Estimated by a model fitted to DFT

Formula & Functional & Remark & Work of separation [J/m²] \\
\hline
cubic LaTe(100)/anti-K2NiF4-type Ca$_{4}$P$_{2}$O(001) interface & ML-predicted r²SCAN+rVV10 & this method failed a lab check: work of separation & 1.2 \\
monoclinic Cu$_{6}$Sn$_{5}$(100)/hexagonal PdTe(10$\bar{1}$0) interface & ML-predicted r²SCAN+rVV10 & - & 1.32 \\
Cmcm YSi(010) on Pnnm Bi2O2S(011) & ML-predicted r²SCAN+rVV10 & this method failed a lab check: work of separation & 2.06 \\
hexagonal Tm(10$\bar{1}$1)/cubic HfN(100) interface & ML-predicted r²SCAN+rVV10 & - & 2.49 \\
tetragonal NbAs(001)/rhombohedral Ni$_{3}$C(10$\bar{1}$4) interface & ML-predicted r²SCAN+rVV10 & - & 4.85 \\
face-centered cubic Pd(111)/hexagonal Ti(0001) interface & ML-predicted r²SCAN+rVV10 & - & 5.71 \\
orthorhombic Zr$_{3}$AlN(001)/cubic RhSi(111) interface & ML-predicted r²SCAN+rVV10 & - & 4.19 \\
MgCu2-type ScNi$_{2}$(100)/orthorhombic AuSn$_{4}$(010) interface & ML-predicted r²SCAN+rVV10 & - & 2.54 \\
I41/amd Mo2N(100) on R-3m SrUO4(01-12) & ML-predicted r²SCAN+rVV10 & this method failed a lab check: work of separation & 1.89 \\
B2 YbIn(111)/cubic HoTl(110) interface & ML-predicted r²SCAN+rVV10 & - & 1.88 \\
interface between Ti(0001) and B-ended MoB$_{2}$(0001) & ML-predicted r²SCAN+rVV10 & this method has passed no lab check, and failed one on pairs that react & 7.57 \\
tetragonal BaZrN$_{2}$(001)/cubic C(110) interface & ML-predicted r²SCAN+rVV10 & - & 1.03 \\
cubic LaCd(110)/rhombohedral Ni$_{3}$S$_{2}$(10$\bar{1}$1) interface & ML-predicted r²SCAN+rVV10 & - & 2.15 \\
interface between Sr(111) and Si-ended W$_{5}$Si$_{3}$(110) & ML-predicted r²SCAN+rVV10 & this method has passed no lab check, and failed one on pairs that react & 1.85 \\
cubic SrMg(110)/hexagonal PdTe(10$\bar{1}$0) interface & ML-predicted r²SCAN+rVV10 & - & 2 \\
CaCu5-type YCo$_{5}$(0001)/face-centered cubic Rh(111) interface & ML-predicted r²SCAN+rVV10 & - & 4.42 \\
tetragonal Mo$_{5}$Si$_{3}$(100)/sillenite-type Bi$_{12}$GeO$_{20}$(100) interface & ML-predicted r²SCAN+rVV10 & this method failed a lab check: work of separation & 1.56 \\
cubic ScS(100)/hexagonal YSi$_{2}$(10$\bar{1}$0) interface & ML-predicted r²SCAN+rVV10 & - & 1.09 \\
P-31c Ti3O(0001) on Pm-3m MgPd(111) & ML-predicted r²SCAN+rVV10 & - & 3.66 \\
interface between Os(0001) and Sc-ended ScB$_{2}$(0001) & ML-predicted r²SCAN+rVV10 & this method has passed no lab check, and failed one on pairs that react & 4.68 \\
cubic Li$_{2}$Te(110)/tetragonal SnO$_{2}$(110) interface & ML-predicted r²SCAN+rVV10 & - & 0.9 \\
tetragonal TiAlN$_{2}$(001) [rock salt (100)]/NaCl-type InTe(100) interface & ML-predicted r²SCAN+rVV10 & - & 1.28 \\
hexagonal close-packed Os(0001)/WC-type ZrTe(10$\bar{1}$0) interface & ML-predicted r²SCAN+rVV10 & - & 1.78 \\
cubic SrPd$_{2}$(111)/cubic V$_{3}$Ge(110) interface & ML-predicted r²SCAN+rVV10 & - & 2.74 \\